Machine-learning estimates, not calculations

Si on the Hf sublattice paired with the Na_Hf substitutional defect at nearest-neighbour distance in polar orthorhombic HfO2 was studied in ML-estimated HSE06, where its fixed-charge binding energy (q = -3) equals 0.86 eV.